A fitted model's guesses for real and hypothetical materials (not simulated directly)

* orthorhombic Sr3Sn2O7(100)/orthorhombic BaZnF4(010): ML-r2SCAN+rVV10 (remark: this method failed a lab check) work of separation 0.76 J/m²